# A fitted model's guesses for real and hypothetical materials

ML-DFT (r2SCAN) gives a crystalline Al3Ti electrode on amorphous HfO2, with 4.5 O/nm² at the interface (remark: a learned potential made the glass) an unrelaxed W_sep of 2.81 J/m2.
ML-DFT (r2SCAN) predicts that the BaCaFe(121) surface (Pnma) has an E_vac − E_F of 2.48 eV.